Calculated results with some random noise added

Q: What does approximate HSE06 give for the Si_Hf substitutional defect and La occupying one Zr site side by side in Hf0.5Zr0.5O2 in hafnia's polar orthorhombic form, with Hf and Zr in alternate (001) planes?
A: The ε(0/-1) measured down from the conduction band edge is 4.65 eV.